Cs4InBi2P in P21/m / ML-r2SCAN+rVV10 shifted to the HSE06 gap / photon energy hν at the 1 per micron onset of direct absorption 1.02 eV
NaSr2Li3Mo2Cl16 in P21/c / ML-r2SCAN+U+rVV10 shifted to the HSE06 gap / photon energy hν at the 1 per micron onset of direct absorption 1.54 eV
Dy(OH)2I in P21/m / ML-r2SCAN+rVV10 shifted to the HSE06 gap / photon energy hν at the 1 per micron onset of direct absorption 4.42 eV
C16F13Cl in P-1 / ML-r2SCAN+rVV10 shifted to the HSE06 gap / photon energy hν at the 1 per micron onset of direct absorption 3.43 eV
Fe2WBr8 in C2/m / ML-r2SCAN+U+rVV10 shifted to the HSE06 gap / photon energy hν at the 1 per micron onset of direct absorption 1.24 eV
NaCdSbO4 in R-3 / ML-r2SCAN shifted to the HSE06 gap / photon energy hν at the 1 per micron onset of direct absorption 3.83 eV
Rb4BaU3O12 in Im-3m / ML-r2SCAN shifted to the HSE06 gap with spin–orbit coupling / photon energy hν at the 1 per micron onset of direct absorption 3.71 eV
Hg2TcF8 in P21212 / ML-r2SCAN shifted to the HSE06 gap / photon energy hν at the 1 per micron onset of direct absorption 3.40 eV
RaSr2Sn3O9 in P21/c / ML-r2SCAN shifted to the HSE06 gap / photon energy hν at the 1 per micron onset of direct absorption 3.62 eV
FrNH2 in P21/m / ML-r2SCAN shifted to the HSE06 gap / photon energy hν at the 1 per micron onset of direct absorption 3.04 eV
C9H10NO9Y in P-1 / ML-r2SCAN+rVV10 shifted to the HSE06 gap / photon energy hν at the 1 per micron onset of direct absorption 3.85 eV
Ra6SeS5 in C2/m / ML-r2SCAN+rVV10 shifted to the HSE06 gap / photon energy hν at the 1 per micron onset of direct absorption 3.32 eV
Na5(AsO4)Te in P4/nmm / ML-r2SCAN shifted to the HSE06 gap / photon energy hν at the 1 per micron onset of direct absorption 3.31 eV
Ca3MoAs4 in Pmm2 / ML-r2SCAN shifted to the HSE06 gap / photon energy hν at the 1 per micron onset of direct absorption 0.74 eV
Cs2Mn14Co3NiO20 in Pm / ML-r2SCAN+U shifted to the HSE06 gap / photon energy hν at the 1 per micron onset of direct absorption 2.49 eV
Na3Cr3MnO8 in R-3m / ML-r2SCAN+U shifted to the HSE06 gap / photon energy hν at the 1 per micron onset of direct absorption 3.47 eV